Neural-network predictions for real and hypothetical materials (not first-principles results)

crystal	space group	theory	bulk modulus [GPa]
Sr2CrH2F8	C2/m	ML-r2SCAN+U	58